# Estimates from a network trained on simulations for possibly hypothetical materials (not simulated directly)

ML-r²SCAN run on BaS2 (Pnnm), at 300 K finished: polycrystalline lattice thermal conductivity (100 nm grain size) = 1.86 W/(m·K)
ML-r²SCAN run on Sc₃Ir₄Ca (R-3m) finished: N(EF) = 0.299 per eV per atom
ML-r²SCAN run on Sr₈CaB₆N₁₂ (Pm-3m) finished: S-wave velocity VS = 3.30 km s⁻¹
ML-HSE run on germanium disulfide (P2₁/c), S_Ge (remark: further charges may be stable) finished: donor ionization energy (+/0) = 2.36 eV